Estimated by a model fitted to DFT

{"formula": "Ag(001) bonded to anti-CdI2-structured Nb2C(01−12)", "xc": "surrogate r2SCAN+rVV10", "remark": "this method has passed no lab check, and failed one on pairs that react", "interfacial cleavage energy [J/m^2]": 2.3}
{"formula": "BaBiO3(010) with a rhombohedral GeTe(11-20) overlayer", "xc": "surrogate r2SCAN+rVV10", "work of separation (WoS) [J/m^2]": 1.3}
{"formula": "NdPt2(100) with a Hf5Si3(10-10) overlayer", "xc": "surrogate r2SCAN+rVV10", "work of separation (WoS) [J/m^2]": 3.8}
{"formula": "Cu3VS4(110) with a Mg(0001) overlayer", "xc": "surrogate r2SCAN+rVV10", "remark": "this method failed a lab check: work of separation", "work of separation (WoS) [J/m^2]": 1}
{"formula": "MgAl2Se4(0001) with a Ca3GeO(121) overlayer", "xc": "surrogate r2SCAN+rVV10", "work of separation (WoS) [J/m^2]": 0.5}
{"formula": "R-3c IrF3(0001) on R-3 ZnTiO3(0001)", "xc": "surrogate r2SCAN+rVV10", "work of separation (WoS) [J/m^2]": 2.2}
{"formula": "P63/mmc Pt2Si3(0001) on P43212 Cu2S(102)", "xc": "surrogate r2SCAN+rVV10", "remark": "this method failed a lab check: work of separation", "work of separation (WoS) [J/m^2]": 1.7}
{"formula": "WTe2(001) with a V3Sb(111) overlayer", "xc": "surrogate r2SCAN+rVV10", "work of separation (WoS) [J/m^2]": 1.8}